1. BiNiYRuO6 in C2, monoclinic: ML-r²SCAN+U magnetisation 0.000 T